Sm2Co4Te6Se [P1]
functional: ML-r2SCAN shifted to the HSE06 gap
Abbe's number: 7.0

C3H7Br2NO2Pb [P2_1/c]
functional: ML-r2SCAN+rVV10 shifted to the HSE06 gap
Abbe's number: 15.9

Rb3SiF7 [P4/mbm]
functional: ML-r2SCAN shifted to the HSE06 gap
Abbe's number: 118

InAl(BO3)2 [C2]
functional: ML-r2SCAN shifted to the HSE06 gap
Abbe's number: 63

Rb2Pa(PO4)2 [Pbca]
functional: ML-r2SCAN shifted to the HSE06 gap
Abbe's number: 61.9

Rb2Ca2(TeO4)3 [P213]
functional: ML-r2SCAN shifted to the HSE06 gap
Abbe's number: 39.6

NH4ReO4 [I4_1/a]
functional: ML-r2SCAN+rVV10 shifted to the HSE06 gap
Abbe's number: 33.2

C17H15BrO [P-1]
functional: ML-r2SCAN+rVV10 shifted to the HSE06 gap
Abbe's number: 16.5

Cs2Rb3TlF6 [C2/m]
functional: ML-r2SCAN shifted to the HSE06 gap
Abbe's number: 42.5

HfMnF6 [P-31c]
functional: ML-r2SCAN+rVV10 shifted to the HSE06 gap
Abbe's number: 77

ErMoF6 [Fm-3m]
functional: ML-r2SCAN+U shifted to the HSE06 gap
Abbe's number: 56.7

Sm2GaInO6 [C2/m]
functional: ML-r2SCAN shifted to the HSE06 gap
Abbe's number: 39.8